{"formula": "1L-SnSe2/Hf(10-10)", "xc": "ML-r2SCAN+rVV10", "unrelaxed work of separation [J/m²]": 7.19}
{"formula": "KLaRh2O6", "sg": "Pmn2_1, No. 31", "xc": "ML-r2SCAN+U", "plasma frequency [eV]": 1.39}